ML-r2SCAN with HSE06 band edges predicts that Cr on Ca's site in CaY2O4 in C2/c (in the growth that favours it most) (remark: further charges may be stable) has a defect formation energy at mid-gap of 0.76 eV.
ML-r2SCAN with HSE06 band edges gives a carbon atom occupying a nitrogen lattice site in Li3BN2 in P21/c, no. 14 (in the growth that favours it most) (remark: further charges may be stable) a defect formation energy at mid-gap of 1.49 eV.
an ML model of the study of a defect (r2SCAN, against HSE06's band edges) gives interstitial H in Si2ON2 in Cmc21 (remark: further charges may be stable) a defect formation energy at mid-gap under the most favorable growth conditions of 2.11 eV.
ML-r2SCAN+rVV10 with HSE06 band edges gives a barium-on-strontium antisite in barium strontium antimonide (Ba2SrSb2) in Ibam, no. 72 (in the growth that favours it most) (remark: further charges may be stable) a defect formation energy at mid-gap of 0.25 eV.